Surrogate-model predictions for materials that may not exist:

We ran ML-DFT (r2SCAN) on the (100) surface of BiScO3 (Pcca) and found that its mean tensile surface stress (τ11 + τ22)/2 is 0.2 N/m.
We ran ML-DFT (r2SCAN) on a neutral S vacancy in TlMn2S4 (Fd-3m) (S-rich) and found that its net magnetic moment change Δμ is 1.5 Bohr magnetons.
When Hf2Fe3Ge (C2/m) is calculated with ML-DFT (r2SCAN), the volume magnetization μ0M is 0.62 T.
When C₁₄H₁₂BrIBi₂O₄ (P1̄) is calculated with ML-r²SCAN+rVV10, the heat of formation with spin-orbit effects included is -0.2 eV/atom.